Crystal & Method & Remark & Elastic modulus (E) [GPa] \\
\hline
amorphous (B2O3)0.29(SiO2)0.568(GeO2)0.142 & ML-r2SCAN+rVV10 & a learned potential made the glass & 39.9 \\
amorphous La59Y41 oxide & ML-r2SCAN+rVV10 & a learned potential made the glass & 86 \\
amorphous Si59Hf21Zr20 oxynitride with 31% N & ML-r2SCAN+rVV10 & a learned potential made the glass & 125 \\
amorphous In73Ga27 & ML-DFT-r2SCAN & a learned potential made the glass; the modulus is about 15% above a fully relaxed glass's & 41.0 \\
amorphous W49Zr34Al17 & ML-DFT-r2SCAN & a learned potential made the glass; the modulus is about 15% above a fully relaxed glass's & 134 \\
amorphous Si35P65 & ML-r2SCAN+rVV10 & a learned potential made the glass & 51.7 \\
amorphous P0.48Y0.34Al0.18O0.85N0.754 & ML-r2SCAN+rVV10 & a learned potential made the glass & 124 \\
amorphous Co94Na6 oxide & ML-r2SCAN+rVV10 & a learned potential made the glass & 104 \\
amorphous Fe44Co22B14Si20 & ML-DFT-r2SCAN & a learned potential made the glass; the modulus is about 15% above a fully relaxed glass's & 178 \\
amorphous B0.55Si0.45O1.233N0.328 & ML-r2SCAN+rVV10 & a learned potential made the glass & 59 \\
amorphous (SnO2)0.529(In2O3)0.176(BaO)0.212(ZrO2)0.082 & ML-r2SCAN+rVV10 & a learned potential made the glass & 95 \\
amorphous Bi55B39Al6 oxide & ML-r2SCAN+rVV10 & a learned potential made the glass & 49.4 \\
amorphous Al39Zn34In14Si13 oxide & ML-r2SCAN+rVV10 & a learned potential made the glass & 107 \\
amorphous (In2O3)0.3(Al2O3)0.3(Nb2O5)0.23(Y2O3)0.17 & ML-r2SCAN+rVV10 & a learned potential made the glass & 113 \\
amorphous Bi26Ga2Se72 & ML-r2SCAN+rVV10 & a learned potential made the glass & 19.6 \\
amorphous (BaO)0.765(Al2O3)0.235 & ML-r2SCAN+rVV10 & a learned potential made the glass & 52.9 \\
amorphous Sn43As7Se25S25 & ML-r2SCAN+rVV10 & a learned potential made the glass & 26.8 \\
amorphous Ta84P16 & ML-DFT-r2SCAN & a learned potential made the glass; the modulus is about 15% above a fully relaxed glass's & 176 \\
amorphous As oxynitride with 38% N & ML-r2SCAN+rVV10 & a learned potential made the glass & 59 \\
amorphous (Nb2O5)0.63(La2O3)0.37 & ML-r2SCAN+rVV10 & a learned potential made the glass & 74 \\
amorphous Ta68Ti26Hf6 oxide & ML-r2SCAN+rVV10 & a learned potential made the glass & 99 \\
amorphous (HfO2)0.521(Al2O3)0.232(La2O3)0.176(SiO2)0.07 & ML-r2SCAN+rVV10 & a learned potential made the glass & 116 \\
amorphous Ta12Si88 (density 2.267 g/cm³) & ML-r2SCAN+rVV10 & a learned potential made the glass & 118 \\
amorphous In39Ga39Ge22 oxide & ML-r2SCAN+rVV10 & a learned potential made the glass & 102 \\
amorphous Si80Al13Sr7 oxide & ML-r2SCAN+rVV10 & a learned potential made the glass & 68 \\
amorphous (SnO2)0.83(BaO)0.17 & ML-r2SCAN+rVV10 & a learned potential made the glass & 98 \\
amorphous (B2O3)0.322(WO3)0.462(MgO)0.14(Al2O3)0.077 & ML-r2SCAN+rVV10 & a learned potential made the glass & 41.4 \\
amorphous (HfO2)0.63(Al2O3)0.281(Nb2O5)0.089 & ML-r2SCAN+rVV10 & a learned potential made the glass & 144 \\
amorphous Si67C19N14 (at.%, density 2.569 g/cm³) & ML-r2SCAN+rVV10 & a learned potential made the glass & 172 \\
amorphous Si67Na24B9 oxide & ML-r2SCAN+rVV10 & a learned potential made the glass & 50.7 \\
amorphous C57N43 at 2.481 g/cm³ & ML-r2SCAN+rVV10 & a learned potential made the glass & 280 \\
amorphous (B2O3)0.93(In2O3)0.07 & ML-r2SCAN+rVV10 & a learned potential made the glass & 36.6 \\